Machine-learning estimates, not calculations

- P63mc AlN(11-20) on F-43m BeTe(110): surrogate r²SCAN+rVV10 ideal work of separation 0.75 J/m^2
- trigonal ZrTe2(0001)/cubic Ir2P(111): surrogate r²SCAN+rVV10 ideal work of separation 1.53 J/m^2
- trigonal Ta2N(10-10)/monoclinic Pt3Si(11-1): surrogate r²SCAN+rVV10 ideal work of separation 4.08 J/m^2
- orthorhombic NiSi(001)/TiO2(100) [P42/mnm]: surrogate r²SCAN+rVV10 (remark: this method failed a lab check: work of separation) ideal work of separation 1.3 J/m^2
- monoclinic TaTe2(20-1)/hexagonal Ti2GaC(0001): surrogate r²SCAN+rVV10 ideal work of separation 2.29 J/m^2
- Rh(111) on top of YF3(001): surrogate r²SCAN+rVV10 (remark: this method failed a lab check: a work of adhesion's change between two substrates) ideal work of separation 0.78 J/m^2
- P6/mmm TiB2(10-12) on I41/amd MoB(001): surrogate r²SCAN+rVV10 ideal work of separation 5.17 J/m^2
- orthorhombic ScGe2(001)/rhombohedral Sr3V2O8(01-12): surrogate r²SCAN+rVV10 (remark: this method failed a lab check: work of separation) ideal work of separation 1.08 J/m^2
- hexagonal Dy(10-11)/cubic VN(100): surrogate r²SCAN+rVV10 ideal work of separation 2.88 J/m^2
- cubic PdGa(100)/cubic Rh(100): surrogate r²SCAN+rVV10 ideal work of separation 3.68 J/m^2
- cubic Nb(100)/cubic NaBr(110): surrogate r²SCAN+rVV10 (remark: this method failed a lab check: work of separation) ideal work of separation 0.68 J/m^2
- cubic TiRe(100)/cubic CaTe(100): surrogate r²SCAN+rVV10 (remark: this method failed a lab check: work of separation) ideal work of separation 1.9 J/m^2
- Fm-3m NdTe(100) on P4/nmm PaAs2(001): surrogate r²SCAN+rVV10 ideal work of separation 1.04 J/m^2
- monoclinic TiO(20-1)/tetragonal Mo2N(001): surrogate r²SCAN+rVV10 ideal work of separation 4 J/m^2
- hexagonal Mg(10-10)/6H SiC(0001)B: surrogate r²SCAN+rVV10 (remark: this method failed a lab check: work of separation) ideal work of separation 3 J/m^2
- Pnma CoB(210) on Fm-3m CoSi2(110): surrogate r²SCAN+rVV10 ideal work of separation 4.15 J/m^2
- Hf(0001) on top of LaPO4(001): surrogate r²SCAN+rVV10 (remark: this method failed a lab check: a work of adhesion's change between two substrates) ideal work of separation 1.39 J/m^2
- tetragonal AlGaAs2(112) [zincblende (110)]/orthorhombic AlInN2(100) [wurtzite (11-20)]: surrogate r²SCAN+rVV10 ideal work of separation 1.5 J/m^2
- Pm-3m YbPd(110) on P4/mmm CoPt(100): surrogate r²SCAN+rVV10 ideal work of separation 2.99 J/m^2
- cubic Rh(100)/cubic RuAl(100): surrogate r²SCAN+rVV10 ideal work of separation 4.95 J/m^2
- trigonal Ta2C(10-10)/tetragonal OsAl2(101): surrogate r²SCAN+rVV10 (remark: this method failed a lab check: work of separation) ideal work of separation 4.5 J/m^2
- trigonal Ag2F(10-10)/hexagonal InGaO3(10-12): surrogate r²SCAN+rVV10 (remark: this method failed a lab check: work of separation) ideal work of separation 1.16 J/m^2
- hexagonal VP(10-10)/cubic CuI(110): surrogate r²SCAN+rVV10 (remark: this method failed a lab check: work of separation) ideal work of separation 0.95 J/m^2
- cubic CoSi(100)/cubic NbC(100): surrogate r²SCAN+rVV10 ideal work of separation 2.95 J/m^2